Learned estimates of DFT results for known or invented materials (not simulated directly)

The (10-17) surface of Sc4CoCu2Al in R-3m was studied in ML-RPBE, where its DFT (RPBE) adsorption energy for S* equals -3.16 eV.
The Ru–Co exchange defect in Co3Ir4Ru in P-1, no. 2 (charge: 0) was studied in ML-r2SCAN, where its site-exchange energy for two neighboring atoms equals -0.14 eV.
cubic beryllium telluride (110) contacted by cubic PrPt2(100) was studied in ML-r²SCAN+rVV10 with HSE06 band edges (remark: this method failed a lab check; 4f levels left out), where its electron barrier height equals 1.45 eV.
Within ML-HSE06, on the structure from r²SCAN+U, CoP2O6 in P-31m is found to have a high-frequency dielectric constant of 3.30.
Within ML-r2SCAN, HfNb3O12Ru2 in I-42m, no. 121 is found to have a compression modulus of 242 GPa.
a-Ta47Nb33B11Pd9 was studied in ML-r2SCAN (remark: a learned potential made the glass; the modulus is about 15% above a fully relaxed glass's), where its elastic modulus equals 142 GPa.
Within ML-HSE06 + SOC, In0.625Al0.0625Ga0.3125As/Al0.5Ga0.5As0.75P0.25 on GaAs(001) (remark: this method failed a lab check) is found to have a VBM of the first layer relative to the second layer of 0.54 eV.
Within ML-r2SCAN, AuRu2S9Y14 in P4/nmm, no. 129 is found to have an estimated band gap of 0.00 eV.
BeIn2Po4 in I-4, no. 82 was studied in ML-r²SCAN+rVV10, where its hole effective mass equals 0.37 m_0.
Within ML-HSE06, Ga2O4V in P4_122, no. 91 is found to have a high-frequency dielectric constant of 4.30.
orthorhombic RbO(011)/tetragonal zirconium silicon sulfide (001) was studied in ML-r²SCAN+rVV10 (remark: this method failed a lab check), where its separation work equals 0.39 J/m2.
Within ML-r²SCAN+rVV10, Cl4KNa2Tl in Fdd2, no. 43 is found to have an estimated band gap of 4.09 eV.
Within ML-r2SCAN, the (20-1) surface plane of Ga7Na3Pt4 in Immm, no. 71 is found to have a work function Φ of 3.41 eV.
Within ML-r2SCAN, the (10-2) surface plane of Al5IrSr in C2, no. 5 is found to have a surface formation energy of 1.15 J/m2.
amorphous Zn50Sn20Hf17Ga13 oxide was studied in ML-r²SCAN+rVV10 (remark: a learned potential made the glass), where its ΔE_f equals -2.11 eV per atom.
Within ML-r²SCAN on a learned potential's paths, Ti_i diffusion in Ge9Nb2Ti4Zr9 in P6_3/mcm, no. 193 (path: the easiest) is found to have a migration energy of 0.80 eV.
Co4GaGe4Hf4Zr in I4/mmm, no. 139 was studied in ML-r2SCAN, where its formation energy per atom equals -0.64 eV per atom.
The (01-12) surface plane of Ge4Hf7N4Sr in R3m, no. 160 was studied in ML-r2SCAN, where its ΔE_ads(OOH) at the r²SCAN level equals 1.71 eV.
Within ML-r2SCAN, C4UZr3 in Amm2, no. 38 is found to have a shear modulus of 136 GPa.
Within ML-r2SCAN, amorphous Al44Ti27N16Zr13 oxide (remark: a learned potential made the glass) is found to have a dielectric constant κ (static) of 15.6.
Within ML-r2SCAN, the NbRh3/silicon(111) interface is found to have an interface energy of -1.13 J/m2.
InMg2NbO6 in R3, no. 146 was studied in ML-r2SCAN, where its high-frequency dielectric constant equals 4.17.
Sr2GeTe2S2 in P21/m was studied in ML-r²SCAN+rVV10, where its electron effective mass m* equals 0.40 m_0.
Within an ML model of the study of a defect (r²SCAN, against HSE06's band edges), a H interstitial defect in O7SiTa2 in C2/c, no. 15 (remark: further charges may be stable) is found to have a defect formation energy at mid-gap under the most favorable growth conditions of -0.23 eV.